Estimated by a model fitted to DFT

CrSi2-type NbGe<sub>2</sub>(10-10) deposited on tetragonal Ti<sub>5</sub>Se<sub>4</sub>(100) | surrogate r²SCAN+rVV10 | work of separation (WoS) 1.46 J/m²